Machine-learned estimates follow: all values approximate what the named method would give, and none is a calculation or measurement. Some random noise has been added.

Result for a complex of Mo replacing B and the Sc interstitial (Mo_B–Sc_i) in BN (F-43m), estimated HSE06 level, binding energy (positive if they attract) (between neutral defects): 1.6 eV.
For the sequential binding energy (energy with which the preformed neutral cluster holds one further neutral interstitial) for an extra Pt atom between lattice sites trapped by a monovacancy with two C substituted in its first shell in Ge, the estimated HSE06 value is 4.0 eV.
Estimated r2SCAN interfacial dopant segregation energy for the iron/germanium(110) interface with the Sb_Ge substitutional defect (remark: an idealized interface): -1.24 eV.
The estimated r2SCAN prediction for the solute segregation energy (energy with the dopant at its preferred interface site less that with it in the semiconductor) of one Al atom in an interstitial position at the boundary between silicon(111) and a film of platinum (fcc) (remark: an idealized interface) is about -3.46 eV.
